Surrogate-model predictions

Within ML-estimated r2SCAN+rVV10, Ca (111)/C (111) (diamond type) (remark: this method failed its lab check) is found to have a work of separation of 1.62 J/m².

HfMo2 (111) [Fd-3m] grown on SrZn2P2 (0001) [P-3m1] was studied in ML-estimated r2SCAN+rVV10 (remark: this method failed a lab check: work of separation), where its work of separation equals 3.02 J/m².

TiAl (101)/BaO-terminated cubic perovskite-structured BaTiO3 (001) was studied in ML-estimated r2SCAN+rVV10 (remark: this method failed a lab check: a work of adhesion's change between two substrates), where its work of separation equals 0.63 J/m².

HfO2 (100) [Pca2_1] grown on CsAuCl3 (001) [I4/mmm] was studied in ML-estimated r2SCAN+rVV10, where its work of separation equals 0.37 J/m².

Within ML-estimated r2SCAN+rVV10, Fd-3m MgAl2O4(111) on Fd-3m Mg2GeO4(111) is found to have a work of separation of 4.59 J/m².

Within ML-estimated r2SCAN+rVV10, LaCuO2 (01-12) [R-3m] grown on Cu2CdGeS4 (010) [Pmn2_1] is found to have a work of separation of 0.71 J/m².

LaMg3 (111) [Fm-3m] grown on RbCaF3 (110) [Pm-3m] was studied in ML-estimated r2SCAN+rVV10 (remark: this method failed a lab check: work of separation), where its work of separation equals 0.73 J/m².

Within ML-estimated r2SCAN+rVV10, NdScO3 (101) [Pnma] grown on BaSnO3 (100) [Pm-3m] is found to have a work of separation of 2.59 J/m².

Within ML-estimated r2SCAN+rVV10, ScTe (10-10) [P6_3/mmc] grown on AlAs (111)A [F-43m] (remark: this method failed a lab check: work of separation) is found to have a work of separation of 0.58 J/m².

Within ML-estimated r2SCAN+rVV10, ThSe (100) [Fm-3m] grown on LuNiSb (110) [F-43m] (remark: this method failed a lab check: work of separation) is found to have a work of separation of 1.72 J/m².

Within ML-estimated r2SCAN+rVV10, Mo3Si (111) [Pm-3n] grown on TiSe2 (0001) [P-3m1] is found to have a work of separation of 2.1 J/m².

Within ML-estimated r2SCAN+rVV10, RuSb2 (110) [Pnnm] grown on Ba2ZnN2 (001) [I4/mmm] is found to have a work of separation of 0.91 J/m².